Output of a DFT surrogate for materials that may not exist (not first-principles results)

When U4Co4GaCu [P2/m] is calculated with ML-r2SCAN meta-GGA, the shear modulus is 47.5 GPa.
When the Sr-ended SrHfO3(010) (orthorhombic perovskite structure)/Na(110) interface is calculated with ML-r²SCAN+rVV10 (remark: this method failed a lab check), the ideal work of separation (W_sep) is 0.52 J m-2.